Surrogate-model predictions

surrogate r2SCAN+rVV10 gives R-3m AgScO2(0001) on P42/nmc ZrO2(101) an ideal work of separation of 0.9 J/m^2.
surrogate r2SCAN+rVV10 predicts that the Er(0001) (P63/mmc)/Al(110) (Fm-3m) interface has an ideal work of separation of 2.7 J/m^2.
surrogate r2SCAN+rVV10 gives P4/mmm CoPt(001) on F-43m ZnSe(111)A (remark: this method failed a lab check: work of separation) an ideal work of separation of 2 J/m^2.
surrogate r2SCAN+rVV10 gives the MgCu2(100) (Fd-3m)/NaI(110) (Fm-3m) interface (remark: this method failed a lab check: work of separation) an ideal work of separation of 0.5 J/m^2.
surrogate r2SCAN+rVV10 predicts that the TiPtGe(110) (F-43m)/BaSnO3(100) (Pm-3m) interface has an ideal work of separation of 2.7 J/m^2.
surrogate r2SCAN+rVV10 predicts that Pnma PbBr2(001) on P63/mmc WS2(0001) has an ideal work of separation of 0.2 J/m^2.
surrogate r2SCAN+rVV10 predicts that Cmcm SrSn(111) on I4/mcm Hf2Ge(101) has an ideal work of separation of 1.6 J/m^2.
surrogate r2SCAN+rVV10 predicts that the Nb2GaC(0001) (P63/mmc)/Ti3InN(111) (Pm-3m) interface has an ideal work of separation of 4.1 J/m^2.
surrogate r2SCAN+rVV10 predicts that the Zr5Si3(0001) (P63/mcm)/HfB2(0001) (P6/mmm) interface has an ideal work of separation of 4.7 J/m^2.
surrogate r2SCAN+rVV10 gives the CuAu3(100) (Pm-3m)/TaRu(101) (P4/mmm) interface an ideal work of separation of 3.7 J/m^2.
surrogate r2SCAN+rVV10 gives I4/mmm In(001) on P42/ncm AuBr(001) (remark: this method failed a lab check: work of separation) an ideal work of separation of 0.3 J/m^2.
surrogate r2SCAN+rVV10 gives Im-3m Na(111) on Fm-3m La(111) an ideal work of separation of 0.8 J/m^2.
surrogate r2SCAN+rVV10 gives the NiSi2(110) (Fm-3m)/Ni2Si(100) (Pnma) interface an ideal work of separation of 3.1 J/m^2.
surrogate r2SCAN+rVV10 gives the RuAl2(101) (Fddd)/CaCO3(10-14) (R-3c) interface an ideal work of separation of 0.8 J/m^2.
surrogate r2SCAN+rVV10 predicts that the RuO2(110) (P42/mnm)/ScSe(100) (Fm-3m) interface has an ideal work of separation of 3.3 J/m^2.